crystal & space group & case & functional & remark & ε(0/+) − E$_{v}$ [eV] \\
\hline
Ge(TeO$_{3}$)$_{2}$ & P2$_{1}$/c & chlorine-for-oxygen substitution & ML-HSE06 & further charges may be stable & 3.21 \\
lutetium gallium oxide (Lu$_{3}$GaO$_{6}$) & R$\bar{3}$ & oxygen self-interstitial & ML-r2SCAN with HSE06 band edges & further charges may be stable & 0.78 \\
lithium plutonium zirconium nitride (Li$_{6}$PuZr$_{2}$N$_{6}$) & P$\bar{3}$1m & plutonium self-interstitial & ML-HSE06 & further charges may be stable & 2.05 \\
CdMnGa4Se8 & P-4 & Si on Cd's site & ML-DD-RSH-CAM & further charges may be stable & 1.87 \\
beryllium magnesium titanium nitride (BeMg$_{3}$TiN$_{4}$) & I4$_{1}$/a & nitrogen monovacancy & ML-DD-RSH-CAM & further charges may be stable & 3.02 \\
MgSnAsSb & I212121 & As vacancy & ML-HSE06 & further charges may be stable & 0.28 \\
scandium vanadium oxide (ScVO$_{4}$) & I4$_{1}$/amd & nitrogen-for-oxygen substitution & ML-HSE06 & further charges may be stable & 1.74 \\
Ga$_{2}$AsP & P$\bar{4}$m2 & tin-for-gallium substitution & ML-HSE06 & further charges may be stable & 1.83 \\
CaCO3 & R3c & interstitial C & ML-r2SCAN with HSE06 band edges & further charges may be stable & 3.55 \\
Ga2S3 & Cc & Ga on S's site & ML-r2SCAN with HSE06 band edges & further charges may be stable & 1.69 \\
SbAsSe$_{4}$ & C2/m & arsenic self-interstitial & ML-r2SCAN+rVV10 with HSE06 band edges & further charges may be stable & 0.45 \\
ScInSe3 & Cmc21 & Se on In's site & ML-r2SCAN+rVV10 with HSE06 band edges & further charges may be stable & 0.61 \\
magnesium zirconium sulfide (Mg$_{3}$ZrS$_{4}$) & P6$_{3}$/mmc & arsenic-for-sulfur substitution & ML-DD-RSH-CAM & further charges may be stable & 0.01 \\
cadmium telluride (CdTe) & P6$_{4}$22 & indium-for-cadmium substitution & ML-r2SCAN+rVV10 with HSE06 band edges & further charges may be stable & 0.90 \\
CuSbSe$_{2}$ & Pnma & chromium-for-copper substitution & ML-r2SCAN+rVV10 with HSE06 band edges & further charges may be stable & 0.67 \\
TiZnGeTeAsS & P$\bar{1}$ & germanium-on-titanium antisite & ML-HSE06 & further charges may be stable & 0.06 \\